Within ML-r2SCAN+rVV10 and r2SCAN, CaIn2TeS3 [P1] is found to have a (k_t²)_max of 6.05 %.

Within ML-DFT (r2SCAN), Ba3Y4O9 [R32] is found to have a (k_t²)_max of 0.00 %.

Within ML-r2SCAN+U, Li2NiO2 [Cmc21] is found to have a (k_t²)_max of 2.11 %.

Within ML-r2SCAN+rVV10 and r2SCAN, TlPrSiO4 [P21] is found to have a (k_t²)_max of 0.72 %.